Estimates, from a fitted model

For each compound: ML-estimated band gap [eV]; ML-estimated Young modulus [GPa]; ML-estimated formation energy [eV/atom]; ML-estimated compression modulus [gigapascals]; ML-estimated volume per atom [Å³]
SrY2Ti3O10: 3.34 240 -3.6 169 11.93
cesium hafnium copper selenide (CsHfCuSe3): 1.07 52 -1.3 35.8 26.2
NaV3Se2O12: 2.55 66 -1.8 46.9 13.33
CuBiOCl2: 1.72 54 -1.0 51 18.91
ScVSe2O: 0.52 110 -2.0 91 17.06
MnC4O4: 3.86 34 -0.9 33.9 14.87
CdSb2H4O4: 3.12 35 -0.9 27.0 13.82
aluminum rhodium oxide (Al1.95Rh0.05O3) (R-3c): 5.14 410 -3.4 249 8.57
Sr0.99Ba0.01AgGaS3 (Pnma): 2.65 66 -1.3 52 22.5
ClLi0.7O3Rb0.3: 7.92 29 -0.80 21.8 14.46
In2GeS: 0.81 56 -0.33 54 26.7
scandium gallium oxide (Sc1.85Ga0.15O3): 6.07 220 -3.8 186 11.81
manganese iron oxide (MnFeO3): 1.51 190 -1.9 176 10.22
copper gallium fluoride (CuGaF4) (P-42c): 3.82 58 -2.4 47.8 12.80
cesium mercury magnesium fluoride (Cs2Hg0.95Mg0.05F4): 4.42 24 -2.4 30.7 22.0
Tl2SiTe3 (P-1): 0.94 21 -0.26 19.4 32.8
manganese tantalum oxide (MnTa3O10): 2.68 220 -2.8 163 11.91
Dy5Ag0.03C1.97Br9: 1.28 35 -1.8 28.4 28.5
iron lutetium oxide (Fe2.83Lu0.17O4): 1.29 170 -1.8 179 10.45
PtNF: 1.58 90 -0.28 68 13.03
Sm3Al(SO)3: 2.91 130 -3.0 110 17.37
B0.4F2N1.6O7Pb2: 3.57 33 -1.1 32.2 14.20
Cs2AgBi0.92Sb0.08Br6: 2.14 23 -1.3 23.7 36.2
Ba1.99Ca0.01NiWO6: 3.22 190 -2.6 147 13.09